Q: What does an ML model of the study of a defect (r²SCAN, against HSE06's band edges) give for hydrogen on the oxygen site in LiIn₅O₈ (space group P4̄) (remark: further charges may be stable)?
A: The ΔEf of the defect at midgap under optimal growth conditions for its formation is -0.6 eV.